Estimates for ideal, clean interfaces

YAlO3(110) (Pnma) with an YZn(110) (Pm-3m) overlayer by estimated r2SCAN+rVV10 (remark: this method failed a lab check: work of separation) -> W_sep 1.87 J m⁻²
GaSe(0001) (P63/mmc) with a Zn(0001) (P63/mmc) overlayer by estimated r2SCAN+rVV10 (remark: this method failed a lab check: work of separation) -> W_sep 0.4 J m⁻²
TiW(110) (Fd-3m) [bcc (110)] with a LaRu2(110) (Fd-3m) overlayer by estimated r2SCAN+rVV10 -> W_sep 4.6 J m⁻²
Y(0001) on PdSi(011) by estimated r2SCAN+rVV10 (remark: this method has passed no lab check, and failed one on pairs that react) -> W_sep 3.35 J m⁻²